Machine-learning estimates, not calculations

compound  method  remark  work of separation [J/m²]
hexagonal Ta4AlC3(0001)/orthorhombic RuGa2(001) interface  ML-r2SCAN+rVV10  this method failed a lab check: work of separation  4.44
cubic Fe(111)/rhombohedral RbHoO2(0001) interface  ML-r2SCAN+rVV10  this method failed a lab check: work of separation  0.34
tetragonal Zr3Te(100)/tetragonal Cu2ZnGeSe4(001) interface  ML-r2SCAN+rVV10  this method failed a lab check: work of separation  2.01
cubic Li(111)/cubic Nb3Te(111) interface  ML-r2SCAN+rVV10  -  1.92
orthorhombic ZrPtGe(001)/trigonal CaCd2As2(10-11) interface  ML-r2SCAN+rVV10  this method failed a lab check: work of separation  1.45
hexagonal WC(10-11)/orthorhombic PdGe(011) interface  ML-r2SCAN+rVV10  -  2.94
I41/amd MoB(001) on P4132 Nb3Al2C(100)  ML-r2SCAN+rVV10  -  4.27
hexagonal Pt2Si3(10-10)/cubic Ti3AlC(100) interface  ML-r2SCAN+rVV10  -  2.84
trigonal TiSe2(0001)/tetragonal CuAlSe2(101) interface  ML-r2SCAN+rVV10  this method failed a lab check: work of separation  0.27
P63/m Nb3S4(11-20) on Fm-3m ThO2(110)  ML-r2SCAN+rVV10  this method failed a lab check: work of separation  0.72
tetragonal Sn(110)/trigonal Ta2C(10-10) interface  ML-r2SCAN+rVV10  -  3.26
tetragonal TiAl3(101)/orthorhombic HfSi2(001) interface  ML-r2SCAN+rVV10  -  3.05
Pm-3m RuAl(100) on P-6m2 NbN(10-11)  ML-r2SCAN+rVV10  -  5.07
trigonal SrMg2Bi2(0001)/cubic BeTe(111)B interface  ML-r2SCAN+rVV10  -  0.97
cubic LaS(100)/cubic PtP2(100) interface  ML-r2SCAN+rVV10  this method failed a lab check: work of separation  2.55
Fd-3m Bi2Ru2O7(111) on Pmn21 Cu3AsS4(010)  ML-r2SCAN+rVV10  this method failed a lab check: work of separation  1.1
tetragonal MnGa(001)/orthorhombic PtSi(101) interface  ML-r2SCAN+rVV10  -  3.52
cubic CaO(100)/cubic AgSbF6(100) interface  ML-r2SCAN+rVV10  -  1.04
cubic PrB6(111)/rhombohedral Zr3O(0001) interface  ML-r2SCAN+rVV10  -  3.75
cubic Ag(110)/tetragonal Nb3Si(100) interface  ML-r2SCAN+rVV10  -  2.52
IrSi(011) with an Ag(111) overlayer  ML-r2SCAN+rVV10  this method has passed no lab check, and failed one on pairs that react  2.2
I4/mmm In(110) on P4/nmm Ba2OTe(001)  ML-r2SCAN+rVV10  this method failed a lab check: work of separation  0.44
TaN(11-20) (P-62m)/tetragonal In(001) interface  ML-r2SCAN+rVV10  -  1.15
cubic Pd13Te3(100)/cubic Cs(110) interface  ML-r2SCAN+rVV10  -  1.24